# Machine-learning estimates for known or invented materials (not calculations)

CuAu(101)/LiF(001) (rock salt structure) interface; ML-r²SCAN+rVV10 with HSE06 band edges; φ_Bn: 6.50 eV
ZrS3 (Cmcm), P on S's site, in the growth that favours it most; ML-r²SCAN+rVV10 with HSE06 band edges (remark: further charges may be stable); formation energy with the Fermi level at midgap: 1.61 eV
tetragonal Ce4Y4Sn3Te4Ir2(001) surface (P4mm); ML-r²SCAN+rVV10; surface energy: 0.57 J/m2
C12H10AgN3O5 (C2); ML-r²SCAN+rVV10; E_f: -0.17 eV atom⁻¹
triclinic Ra3TeZr4(AsO4)8(111) surface (P1); ML-GGA-PBEsol; surface energy: 0.52 J/m2
YGa6Sb3Se6 (P63mc); ML-r²SCAN+rVV10; valence-band hole effective mass: 0.51 mₑ
1L-SnS2 in contact with Al(110); ML-r²SCAN+rVV10 with HSE06 band edges (remark: this method failed a lab check); φ_Bn: 0.89 eV
amorphous Te64Ge30S6; ML-r²SCAN+rVV10 (remark: a learned potential made the glass); formation energy per atom (E_form): 0.04 eV atom⁻¹
orthorhombic ZnAlNS(010) surface (Pca21); ML-RPBE; O adsorption energy (RPBE): 2.23 eV
amorphous MgO-doped Al2O3 (19.8 mol% MgO); ML-r²SCAN+rVV10 (remark: a learned potential made the glass); formation energy per atom (E_form): -3.20 eV atom⁻¹
monoclinic Cr3FeP4 (Pm), neutral Fe vacancy, Fe-rich regime; ML-r²SCAN; defect formation enthalpy ΔH_f: 2.06 eV
monoclinic Sr7W4O19 (C2/m), antisite Sr on the W sublattice, in the growth environment that most promotes this defect; ML-r²SCAN with HSE06 band edges (remark: further charges may be stable); formation energy with the Fermi level at midgap: 4.15 eV
Rh2Cu2Zn3Si (I-42d); ML-HSE; predicted bandgap: 0.00 eV
monoclinic PdGa3(NO2)4(NO3)16 (C2); ML-HSE; predicted bandgap: 2.41 eV
triclinic In4Ga2Bi3(016) surface (P-1); ML-RPBE; N adsorption energy (RPBE): 1.03 eV
orthorhombic PuReB2 (Pnma); ML-r²SCAN; room-temperature resistivity: 110 uOhm cm
orthorhombic SrCdB8O14 (Pmn21); ML-r²SCAN; predicted bandgap: 5.19 eV
tetragonal Sr3SmMg4Ga4(001) surface (P4/nmm); ML-r²SCAN; surface energy: 0.42 J/m2
hexagonal ZrNiPdAl (P63mc); ML-r²SCAN; predicted bandgap: 0.00 eV
hexagonal TlScAs2 (P63/mmc); ML-r²SCAN; predicted bandgap: 0.00 eV
delafossite CuMnO2 (R-3m), neutral O vacancy, O-rich regime; ML-r²SCAN; defect formation enthalpy ΔH_f: 3.96 eV
orthorhombic Sr3Li3Y2Zr6Sn3 (Imma); ML-PBEsol + spin-orbit coupling; room-temperature resistivity: 113 uOhm cm
Ba3W2O9(01-12)/SnO(001); ML-r²SCAN+rVV10 with HSE06 band edges; VBM of Ba3W2O9 relative to SnO: -3.25 eV
hexagonal Mo2Co3Au (P63/mmc); ML-r²SCAN; E_f: 0.17 eV atom⁻¹